{"formula": "SrNiO₂", "sg": "R3̄m, #166", "xc": "ML-r2SCAN, quasi-harmonic to first order", "αV/3 at 300 K (r2SCAN) [ppm/K]": 12.9}
{"formula": "SbGeSe", "sg": "Pmn2₁, #31", "xc": "ML-DFT-HSE06", "predicted Eg [eV]": 0.00}